# ML estimates for known or invented materials

We ran ML-r²SCAN shifted to the HSE06 gap on AgBi2F8 [#12] and found that its estimated absorption threshold measured from the band-gap energy is 0.091 eV. We ran ML-r²SCAN shifted to the HSE06 gap + SOC on Cs2Sn2BiF11 [#19] and found that its estimated absorption threshold measured from the band-gap energy is 0.057 eV. When Ac3I2BrO3 [#229] is calculated with ML-r²SCAN shifted to the HSE06 gap, the estimated absorption threshold measured from the band-gap energy is 0.491 eV. We ran ML-r²SCAN+U shifted to the HSE06 gap on MnSc2O4 [Imma] and found that its estimated absorption threshold measured from the band-gap energy is 0.546 eV. We ran ML-r²SCAN+U shifted to the HSE06 gap on RaCuO2 [P4/mmm] and found that its estimated absorption threshold measured from the band-gap energy is 0.513 eV. We ran ML-r²SCAN+rVV10 shifted to the HSE06 gap on W3Se2S4 [#156] and found that its estimated absorption threshold measured from the band-gap energy is 0.851 eV. We ran ML-r²SCAN shifted to the HSE06 gap on BaNa2HfF8 [#10] and found that its estimated absorption threshold measured from the band-gap energy is 0.265 eV. We ran ML-r²SCAN+rVV10 shifted to the HSE06 gap on K3Na2Ga2AgCl8 [#49] and found that its estimated absorption threshold measured from the band-gap energy is 0.135 eV.